Q: What does ML-DFT (r2SCAN) give for the (0 1 1) Pd₆Pt₂Bi surface (C2/m, no. 12)?
A: The r²SCAN adsorption energy of O is 1.38 eV.

Q: What does ML-r2SCAN+rVV10 with HSE06 band edges give for I4/mcm CoSn2(101) on Pnma PbBr2(100) (remark: this method failed a lab check)?
A: The φBn is 1.07 eV.

Q: What does ML-DFT (r2SCAN) give for an ErGa₃/InGaAs₂(001) Schottky contact?
A: The interfacial energy γ is 0.08 J/m2.

Q: What does ML-r2SCAN+rVV10 with HSE06 band edges give for the rock-salt TbTe(100)/zinc-blende BeTe(110) interface (remark: this method failed a lab check; 4f levels left out)?
A: The φBn is 0.93 eV.

Q: What does ML-DFT (r2SCAN) give for amorphous In39Sn35Zn26 oxide (remark: a learned potential made the glass)?
A: The static relative permittivity is 15.4.

Q: What does ML-r2SCAN+rVV10 give for MoRuBi₄ (P2₁2₁2, no. 18)?
A: The E_form is 0.12 eV atom⁻¹.

Task: estimate the ML-DFT (r2SCAN) result for Sb₆B₄₆Se₄₈ glass (at.%) (remark: a learned potential made the glass).
Answer: static relative permittivity 10.0

Task: estimate the ML-r2SCAN+rVV10 result for Zr₅₁C₄₉ glass (at.%, ρ = 2.110 g/cm³) (remark: a learned potential made the glass).
Answer: E 151 GPa